Output of a DFT surrogate for possibly hypothetical materials:

We ran ML-r2SCAN+rVV10 on C4H8Cl3NO in P-1 and found that its m_h is 8 mₑ. When the YRh–4H-SiC(0001) interface is calculated with ML-r2SCAN with HSE06 band edges (remark: this method failed a lab check), the electron barrier height is 1.3 eV. When the β-AlxIn1−xGaO3 (x = 0.5)/β-(AlxIn1−x)2O3 (x = 0.75) heterojunction (substrate: β-Al0.75Ga1.25O3(010)) is calculated with an ML model of a dielectric-dependent hybrid + spin-orbit coupling (remark: this method failed a lab check), the valence band lineup (first layer measured from the second layer) is 0.5 eV. We ran ML-r2SCAN+rVV10 on C14H11Cl2PO in Cc and found that its ΔH_f is -0.1 eV atom⁻¹. When the interface between InPd and a-ZrO2 is calculated with ML-DFT-r2SCAN (remark: a learned potential made the glass; this method failed a lab check), the metal gate effective work function is 4.1 eV. When the β-(AlxIn1−x)2O3 (x = 0.75)/β-(InxGa1−x)2O3 (x = 0.125) heterojunction (substrate: β-Ga2O3(001)) is calculated with an ML model of a dielectric-dependent hybrid + spin-orbit coupling (remark: this method failed a lab check), the conduction band lineup (second layer measured from the first layer) is -0.9 eV. When Al on Ge's site in GeSi3 in P-4m2 is calculated with ML-DFT-HSE06 (remark: further charges may be stable), the trap level E_t − E_v (0/-1) is 0.0 eV. We ran ML-r2SCAN with HSE06 band edges on the LuSi–CdS(0001) interface (remark: this method failed a lab check) and found that its electron barrier height is -0.4 eV. We ran ML-r2SCAN+U, with HSE06's ε∞ on FeAs(BO3)2 in R-3 and found that its static ε_r is 21. When aluminum carbide (0001) in R-3m (from the bulk band edges) is calculated with ML-DFT-HSE06, the valence band maximum below the vacuum level is 4.5 eV. We ran ML-DFT-r2SCAN on a-Y–Al–Si–O (22.6 at.% Y, 11.3 at.% Al, 5.1 at.% Si and 61 at.% O) (remark: a learned potential made the glass) and found that its energy of formation (E_form) is -3.5 eV atom⁻¹. We ran ML-DFT-r2SCAN on a-CoWB (atomic ratio Co:W:B = 45:5:50) (remark: a learned potential made the glass; the modulus is about 15% above a fully relaxed glass's) and found that its modulus of elasticity in tension is 236 GPa. We ran ML-DFT-r2SCAN on RaSrLaSbO6 in P-1 and found that its ε_inf is 3.9. When K3YSi2O7 in P-3 is calculated with ML-DFT-r2SCAN (remark: without LO-TO splitting), the highest optical phonon frequency at Γ is 1064 cm-1. When LaCu2AlSn (211) in Pm-3m is calculated with ML-DFT-r2SCAN, the work function is 3.7 eV. We ran ML-DFT-r2SCAN on Sr4GaNbO8 in P21/c and found that its m_h is 8 mₑ. When Mo(110) on N-ended TaN(0001) (tungsten carbide structure) is calculated with ML-r2SCAN+rVV10 (remark: this method failed a lab check), the interfacial work of separation is 5.8 J/m². When Mg2PdCl8 (11-1) in C2/m (from the bulk band edges) is calculated with ML-DFT-HSE06, the valence band maximum below the vacuum level is 8.8 eV. When hexagonal SrPd5(10-10) on hexagonal BaAgP(11-20) is calculated with ML-r2SCAN+rVV10 with HSE06 band edges (remark: this method failed a lab check), the electron barrier height is 0.5 eV. We ran ML-r2SCAN+rVV10 with HSE06 band edges on Heusler Co2FeSi(111) on rhombohedral AlF3(01-12) (remark: this method failed a lab check) and found that its electron barrier height is 2.4 eV. We ran ML-HSE06 + spin-orbit coupling on the AlAs1−xPx (x = 0.6875)/InxAl1−xAs (x = 0.25) heterojunction (substrate: InP(001)) (remark: this method failed a lab check) and found that its valence band lineup (first layer measured from the second layer) is -0.2 eV. When 2L-IrOI2 is calculated with ML-r2SCAN+rVV10 (remark: this method failed a lab check), the work of adhesion is 0.30 J/m². We ran ML-DFT-r2SCAN on EuBiW2O9 in Pnma and found that its average electron effective mass is 32 mₑ. When the (111) surface of Ba4BiSbO8 in Cmmm is calculated with ML-DFT-r2SCAN, the valence band maximum below the vacuum level is 3.3 eV. When Rb2CrS3 in C2/c is calculated with ML-r2SCAN+rVV10, the G is 11 GPa. We ran ML-r2SCAN+rVV10 on a-Al–Mg–P–O (33.1 at.% Al, 4.4 at.% Mg, 2.4 at.% P and 60.1 at.% O) (remark: a learned potential made the glass) and found that its ρ is 3.1 g/cm³. When a neutral N vacancy in Zr3TaN in Cmcm (N-rich regime) is calculated with ML-DFT-r2SCAN, the energy of formation is 4.3 eV. When N on O's site in Ba5Pt2O9 in P321 is calculated with ML-DFT-HSE06 (remark: further charges may be stable), the trap level E_t − E_v (0/-1) is 1.7 eV. When Ga2S2Se in Cc is calculated with ML-r2SCAN and r2SCAN+rVV10, the ε_inf is 5.9. We ran ML-DFT-r2SCAN on SrCaPdAg in Amm2 and found that its ΔH_f is -0.5 eV atom⁻¹. When ZnSi2O5 in Cccm (at a temperature of 300 K) is calculated with ML-DFT-r2SCAN, the isotopically pure κ_ph is 3 W m-1 K-1. We ran ML-DFT-HSE06 on La2Y3Ru2 in C2/m and found that its estimated E_g is 0.0 eV.